{"formula": "Ir2AlLuSe6", "sg": "P-1", "case": "temperature: 300", "xc": "ML-r²SCAN+rVV10", "isotopically pure average lattice thermal conductivity at 300 K (r2SCAN, BTE) [W/m·K]": 3.7}
{"formula": "Pd3BaF9", "sg": "C2221", "case": "temperature: 300 K", "xc": "ML-DFT (r2SCAN)", "phonon thermal conductivity of the isotopically pure crystal [W/m·K]": 1.15}
{"formula": "MgGaVO4", "sg": "P41", "case": "at 300 K", "xc": "ML-r²SCAN+U", "phonon thermal conductivity of the isotopically pure crystal [W/m·K]": 25.1}
{"formula": "NiCo5O12", "sg": "P4/mcc", "case": "at 300 K", "xc": "ML-r²SCAN+U", "phonon thermal conductivity of the isotopically pure crystal [W/m·K]": 111}
{"formula": "MgCaSi2N4", "sg": "I-4", "case": "temperature: 300 K", "xc": "ML-DFT (r2SCAN)", "phonon thermal conductivity of the isotopically pure crystal [W/m·K]": 13.4}
{"formula": "Ba4CoSbO8", "sg": "Cmmm", "case": "at 300 K", "xc": "ML-DFT (r2SCAN)", "phonon thermal conductivity of the isotopically pure crystal [W/m·K]": 3.8}
{"formula": "AlCa2SbO6", "sg": "P21/m", "case": "temperature: 300 K", "xc": "ML-r²SCAN+U", "phonon thermal conductivity of the isotopically pure crystal [W/m·K]": 6.4}
{"formula": "GaInRb2Te4", "sg": "P4/nbm", "case": "temperature: 300", "xc": "ML-r²SCAN+rVV10", "isotopically pure average lattice thermal conductivity at 300 K (r2SCAN, BTE) [W/m·K]": 1.18}
{"formula": "SrMgBr4", "sg": "I41cd", "case": "temperature: 300", "xc": "ML-DFT (r2SCAN)", "isotopically pure average lattice thermal conductivity at 300 K (r2SCAN, BTE) [W/m·K]": 0.52}
{"formula": "RaCsAs", "sg": "F-43m", "case": "temperature: 300 K", "xc": "ML-DFT (r2SCAN)", "phonon thermal conductivity of the isotopically pure crystal [W/m·K]": 1.23}
{"formula": "Yb2PbO4", "sg": "Ama2", "xc": "ML-r²SCAN+rVV10", "isotopically pure average lattice thermal conductivity at 300 K (r2SCAN, BTE) [W/m·K]": 2.92}
{"formula": "Ca3V2O8", "sg": "R-3m", "case": "at 300 K", "xc": "ML-DFT (r2SCAN)", "phonon thermal conductivity of the isotopically pure crystal [W/m·K]": 1.62}
{"formula": "NaBi2O6As", "sg": "P-1", "case": "temperature: 300", "xc": "ML-DFT (r2SCAN)", "isotopically pure average lattice thermal conductivity at 300 K (r2SCAN, BTE) [W/m·K]": 1.42}
{"formula": "Zn2Ge2AsP3", "sg": "C2", "case": "temperature: 300 K", "xc": "ML-DFT (r2SCAN)", "phonon thermal conductivity of the isotopically pure crystal [W/m·K]": 30.6}
{"formula": "SnBaOSe", "sg": "Pnma", "case": "temperature: 300 K", "xc": "ML-r²SCAN+rVV10", "phonon thermal conductivity of the isotopically pure crystal [W/m·K]": 1.79}
{"formula": "Ag3Ho(VO4)2", "sg": "P21/m", "case": "at 300 K", "xc": "ML-DFT (r2SCAN)", "phonon thermal conductivity of the isotopically pure crystal [W/m·K]": 0.81}
{"formula": "RhGa3O6", "sg": "R-3", "case": "temperature: 300", "xc": "ML-DFT (r2SCAN)", "isotopically pure average lattice thermal conductivity at 300 K (r2SCAN, BTE) [W/m·K]": 11.3}
{"formula": "Sn2UNa3Se6", "sg": "C2", "case": "temperature: 300", "xc": "ML-DFT (r2SCAN)", "isotopically pure average lattice thermal conductivity at 300 K (r2SCAN, BTE) [W/m·K]": 0.84}
{"formula": "Zn3Si2CaO9", "sg": "C2/m", "case": "temperature: 300 K", "xc": "ML-r²SCAN+U", "phonon thermal conductivity of the isotopically pure crystal [W/m·K]": 3.5}
{"formula": "In2GeSe2", "sg": "R3m", "case": "temperature: 300", "xc": "ML-DFT (r2SCAN)", "isotopically pure average lattice thermal conductivity at 300 K (r2SCAN, BTE) [W/m·K]": 7.2}
{"formula": "LiCr7Te2S9", "sg": "I41/amd", "case": "at 300 K", "xc": "ML-r²SCAN+rVV10", "phonon thermal conductivity of the isotopically pure crystal [W/m·K]": 10.3}
{"formula": "ThRbKGe2O6", "sg": "C2/m", "case": "temperature: 300", "xc": "ML-DFT (r2SCAN)", "isotopically pure average lattice thermal conductivity at 300 K (r2SCAN, BTE) [W/m·K]": 1.83}
{"formula": "Gd3ScO6", "sg": "Cmc21", "case": "at 300 K", "xc": "ML-DFT (r2SCAN)", "phonon thermal conductivity of the isotopically pure crystal [W/m·K]": 4.1}
{"formula": "Zn2CdSi3Ag6Te12", "sg": "P1", "case": "temperature: 300", "xc": "ML-r²SCAN+rVV10", "isotopically pure average lattice thermal conductivity at 300 K (r2SCAN, BTE) [W/m·K]": 0.58}